# Surrogate-model predictions (not simulated directly)

crystal  space group  theory  Abbe's number
N₂H₆KO₁₀P₂Ta₂  No. 2  ML-r2SCAN+U+rVV10 shifted to the HSE06 gap  35.6
AgCrW2O8  C2/c  ML-r2SCAN+U shifted to the HSE06 gap  18.4
NdKO₂  No. 194  ML-r2SCAN shifted to the HSE06 gap  36.8
WLa₂CaO₇  No. 14  ML-r2SCAN shifted to the HSE06 gap  28.3
PtK₂O₂  No. 139  ML-r2SCAN shifted to the HSE06 gap  11.8
W₂O₁₁P₂  No. 84  ML-r2SCAN+rVV10 shifted to the HSE06 gap  24.3
CrK₃F₆  No. 71  ML-r2SCAN+U shifted to the HSE06 gap  86
PaCa₃NaO₆  No. 167  ML-r2SCAN shifted to the HSE06 gap  44.9
ThTl₂Se₃  No. 12  ML-r2SCAN+rVV10 shifted to the HSE06 gap  7.9
Ni₅Li₂Ge₄O₁₄  No. 2  ML-r2SCAN shifted to the HSE06 gap  39.7
Ca2Al2SnO7  P-421m  ML-r2SCAN shifted to the HSE06 gap  48.6
Be3Zn6Co2HgF18  Cm  ML-r2SCAN+rVV10 shifted to the HSE06 gap  37.9
SnAlYO₅  No. 55  ML-r2SCAN+rVV10 shifted to the HSE06 gap  49.8
In₂LaAgBr₆  No. 1  ML-r2SCAN+rVV10 shifted to the HSE06 gap  15.5
Sr3MgGe2S8  C2/m  ML-r2SCAN shifted to the HSE06 gap  17.6
InK₃O₃  No. 12  ML-r2SCAN shifted to the HSE06 gap  20.3
SrBa₄S₅  No. 71  ML-r2SCAN+rVV10 shifted to the HSE06 gap  14.9
K6Li10Pu4CrO18  P4mm  ML-r2SCAN shifted to the HSE06 gap  19.2
CaLiRb₂Br₅  No. 36  ML-r2SCAN+rVV10 shifted to the HSE06 gap  37.9
K3HSe  Cm  ML-r2SCAN+rVV10 shifted to the HSE06 gap  14.4
TiNiMgO₄  No. 62  ML-r2SCAN+U shifted to the HSE06 gap  25.4
YCeCs₂TeSe₃  No. 160  ML-r2SCAN+rVV10 shifted to the HSE06 gap  17.8
Zn3H8BaClO7P  P21  ML-r2SCAN+rVV10 shifted to the HSE06 gap  56.1
HoGaZrO5  C2/c  ML-r2SCAN shifted to the HSE06 gap+SOC  40.5
CuCaBaH₇  No. 14  ML-r2SCAN shifted to the HSE06 gap  9.8
IrBrI₂  No. 165  ML-r2SCAN+rVV10 shifted to the HSE06 gap  7.5
gamma-barium metaphosphate  -  ML-r2SCAN shifted to the HSE06 gap  80
Fe₂BiAsP₂O₁₀  No. 11  ML-r2SCAN+U shifted to the HSE06 gap  28.6
ScAlLi₂O₄  No. 82  ML-r2SCAN shifted to the HSE06 gap  47.1
Rb₂BrCl  No. 166  ML-r2SCAN shifted to the HSE06 gap+SOC  41.9
SbF3  P63/mmc  ML-r2SCAN shifted to the HSE06 gap+SOC  32.7
LiLaTe₂O₈  No. 164  ML-r2SCAN shifted to the HSE06 gap  34.2